ScRh₃(111) on top of ZnGa₂Te₄(100) by ML-r²SCAN+rVV10 with HSE06 band edges (remark: this method failed a lab check) => n-type Schottky barrier 1.10 eV
TaSi₂(0001) on top of LaTaO₄(001), coincidence cell 2 by ML-r²SCAN+rVV10 with HSE06 band edges (remark: this method failed a lab check) => n-type Schottky barrier 1.11 eV
P-3m1 PtSe2(0001) on P212121 ZnO2H2(001), fit 2 by ML-r²SCAN+rVV10 with HSE06 band edges (remark: this method failed a lab check) => n-type Schottky barrier 2.33 eV
Zn(0001) on top of Sb₂S₃(100) by ML-r²SCAN+rVV10 with HSE06 band edges (remark: this method failed a lab check) => n-type Schottky barrier 0.25 eV
ZrTe₂(0001) on top of rhombohedral GeTe(112̄0) by ML-r²SCAN+rVV10 with HSE06 band edges (remark: this method failed a lab check) => n-type Schottky barrier 0.79 eV
LaBi(100) on top of Sr₂In₂O₅(100) by ML-r²SCAN+rVV10 with HSE06 band edges (remark: this method failed a lab check) => n-type Schottky barrier 0.58 eV
ZrPtGe(001) on top of MoO₃(100) by ML-r²SCAN+rVV10 with HSE06 band edges (remark: this method failed a lab check) => n-type Schottky barrier 0.16 eV
Co₂MnAl(110) on top of Ca₃SnO(100), coincidence cell 2 by ML-r²SCAN+rVV10 with HSE06 band edges (remark: this method failed a lab check) => n-type Schottky barrier 0.80 eV
Sr(101̄0) on top of RbNdS₂(0001) by ML-r²SCAN+rVV10 with HSE06 band edges (remark: this method failed a lab check; 4f levels left out) => n-type Schottky barrier 2.19 eV
Pt(111) on top of TiO₂(101) [I4₁/amd] by ML-r²SCAN+rVV10 with HSE06 band edges (remark: this method failed a lab check) => n-type Schottky barrier 0.47 eV
YbIn(100) on top of DyNiSb(100) by ML-r²SCAN+rVV10 with HSE06 band edges (remark: this method failed a lab check; 4f levels left out) => n-type Schottky barrier 0.15 eV
Cu(110) on top of YVO₄(100) by ML-r²SCAN+rVV10 with HSE06 band edges (remark: this method failed a lab check) => n-type Schottky barrier 0.35 eV
P63/mmc NiAs(10-10) on R-3m Ba3P2O8(0001) by ML-r²SCAN+rVV10 with HSE06 band edges (remark: this method failed a lab check) => n-type Schottky barrier 5.48 eV
Al(111) on top of MgB₉N(0001) by ML-r²SCAN+rVV10 with HSE06 band edges (remark: this method failed a lab check) => n-type Schottky barrier 0.82 eV
Ti₂O₃(011̄2) on top of Si(100) by ML-r²SCAN+rVV10 with HSE06 band edges (remark: this method failed a lab check) => n-type Schottky barrier 0.72 eV
Fm-3m Au(110) on F-43m NbFeSb(110) by ML-r²SCAN+rVV10 with HSE06 band edges (remark: this method failed a lab check) => n-type Schottky barrier 0.67 eV
Pnma PtSi(011) on R-3 CaSnO3(0001) by ML-r²SCAN+rVV10 with HSE06 band edges (remark: this method failed a lab check) => n-type Schottky barrier 0.45 eV
Mg(101̄0) on top of LiNbO₂(0001) by ML-r²SCAN+rVV10 with HSE06 band edges (remark: this method failed a lab check) => n-type Schottky barrier 1.91 eV
Pmmn Cu3Sn(100) on P42/mnm GeO2(100) by ML-r²SCAN+rVV10 with HSE06 band edges (remark: this method failed a lab check) => n-type Schottky barrier -0.10 eV
I41md NbAs(001) on Pnma GdScO3(001) by ML-r²SCAN+rVV10 with HSE06 band edges (remark: this method failed a lab check; 4f levels left out) => n-type Schottky barrier 2.32 eV
Pm-3m VIr3(100) on Pca21 CoAsS(010) by ML-r²SCAN+rVV10 with HSE06 band edges (remark: this method failed a lab check) => n-type Schottky barrier 0.67 eV
LuS(100) on top of CuInSe₂(110) by ML-r²SCAN+rVV10 with HSE06 band edges (remark: this method failed a lab check) => n-type Schottky barrier -0.14 eV
P-3m1 Ta2C(0001) on P-3m1 Li2CeN2(0001) by ML-r²SCAN+rVV10 with HSE06 band edges (remark: this method failed a lab check) => n-type Schottky barrier 0.93 eV
P63/mmc RhTe(10-10) on Fm-3m CaS(100) by ML-r²SCAN+rVV10 with HSE06 band edges (remark: this method failed a lab check) => n-type Schottky barrier 2.39 eV